Estimated by a model fitted to DFT

[ML-r2SCAN+rVV10] P42/mnm MoO2(001) on I4/mmm Cs2HgO2(001) (remark: this method failed a lab check: work of separation): work of interfacial separation = 0.47 J m⁻²
[ML-r2SCAN+rVV10] film of rock-salt MgO(100) on trigonal Te(10-10): work of interfacial separation = 0.37 J m⁻²
[ML-r2SCAN+rVV10] film of hexagonal Mg(10-11) on fcc Co(100): work of interfacial separation = 2.89 J m⁻²
[ML-r2SCAN+rVV10] film of fcc Pd(111) on α-Al(110): work of interfacial separation = 4.24 J m⁻²
[ML-r2SCAN+rVV10] film of cubic FeNi3(110) on rhombohedral Ga2O3(01-12) (remark: this method failed a lab check: work of separation): work of interfacial separation = 2.16 J m⁻²
[ML-r2SCAN+rVV10] film of tetragonal V3B2(201) on cubic YP(100): work of interfacial separation = 2.2 J m⁻²
[ML-r2SCAN+rVV10] film of monoclinic Ta2Se3(10-1) on hexagonal MgB2(10-11): work of interfacial separation = 0.95 J m⁻²
[ML-r2SCAN+rVV10] film of cubic Sc3InN(111) on rhombohedral RbLaO2(0001) (remark: this method failed a lab check: work of separation): work of interfacial separation = 0.41 J m⁻²
[ML-r2SCAN+rVV10] film of fluorite-type PtIn2(110) on orthorhombic RbO(011) (remark: this method failed a lab check: work of separation): work of interfacial separation = 0.48 J m⁻²
[ML-r2SCAN+rVV10] Sn(100)/MnP-structured NiGe(111) stack (remark: this method has passed no lab check, and failed one on pairs that react): work of separation (WoS) = 1.35 J m⁻²
[ML-r2SCAN+rVV10] film of chalcopyrite MgGeAs2(100) on cubic RbAu(100): work of interfacial separation = 1.2 J m⁻²
[ML-r2SCAN+rVV10] film of rutile RuO2(100) on cubic TaC(100): work of interfacial separation = 2.25 J m⁻²